Surrogate-model predictions for possibly hypothetical materials:

## CdF2 (111) (fluorite type) covered by Rh (111)
ML-r²SCAN+rVV10 with HSE06 band edges results
n-SBH: 0.8 eV